crystal	space group	case	functional	heat of solution from its element [eV]
Pt	Fm-3m	dilute Ir solute	ML-r²SCAN	0.07
Mo	Fm-3m, no. 225	single manganese impurity atom	ML-r²SCAN	0.28
In	I4/mmm, no. 139	single silicon impurity atom	ML-r²SCAN	1.24
Bi	R-3m, no. 166	single ruthenium impurity atom	ML-r2SCAN+rVV10	2.42